* SrCaV2O6 (Pmc21): ML-HSE06 hybrid DFT clamped-ion dielectric permittivity ε(∞) 6.09
* Gd2Te4O15 (P21/c): ML-HSE06, on the structure from r2SCAN+U clamped-ion dielectric permittivity ε(∞) 3.63